Machine-learning estimates, not calculations

surrogate HSE06 gives interstitial vanadium diffusion in 4H-silicon carbide in P6₃mc (1+ charge state) a migration barrier of 3.01 eV.